Estimates, from a fitted model

Columns: ML-estimated band gap [eV]; ML-estimated formation enthalpy [eV/atom]; ML-estimated Debye temperature [K]; ML-estimated coefficient of linear thermal expansion [ppm/K]
Li2.94Na0.06SbS3 2.63 -1.07 280 21
CdSr5Se6 2.97 -2.02 235 15
SrHf0.9Fe0.1O3 3.50 -3.56 468 7.0
Ta11(MoO15)2 2.94 -2.91 401 2.6
Gd(GaS2)3 2.80 -1.29 285 11
La3WC6Cl3 [P63/m] 1.84 -0.98 262 13
Mg4Ga2HgS8 [F-43m] 2.95 -1.22 286 8
TlHgBr3 2.84 -0.74 103 33
Sc5Ga2Cu4AsSe10 1.07 -1.18 264 12
RbGdMgTe3 2.41 -1.40 158 20
CsY6Mn3Co4O20 1.34 -2.72 438 11
BaAl0.8Ga1.2B2O7 5.07 -2.88 407 8
Sr2.94La0.06Sn0.77Bi2.23Se8 0.74 -1.13 196 16
Pt0.05Ni0.95P2 0.52 -0.46 544 9
Sr3Mn2MoO10 1.82 -2.61 460 11
Hf3K4Te14 0.92 -0.82 161 23
CsTbZnS3 3.26 -1.79 221 19
Na4Mg0.97Ba0.03Ge2Te6 1.62 -0.76 173 25
K0.5Rb0.5LuW2O8 4.22 -2.68 292 10
C0.9Si0.1 4.38 0.07 1760 2.0
Sr2La2Cu2Ti2O11 1.94 -2.98 455 12
Cu0.12Li0.88GaO2 3.04 -2.22 520 11
CuFe0.97Mn0.03O2 [R-3m] 1.30 -1.34 422 7.0
InSe2 1.39 -0.47 182 12
Rb4Sn2Te3O15 3.42 -1.68 366 12
Rb4Bi2Te5 0.89 -0.78 129 30
Tl2Cd3(GeS4)2 2.58 -0.60 193 11
Cs2Er2Ti3O10 3.48 -3.30 386 11
VNbO5 2.43 -2.60 438 4.0
KAs5PbO9 3.17 -1.46 245 20
Sr3Te4Tl2 1.96 -1.33 156 18
Ca0.6Ba0.4Be2P2 [P-3m1] 1.25 -0.83 501 11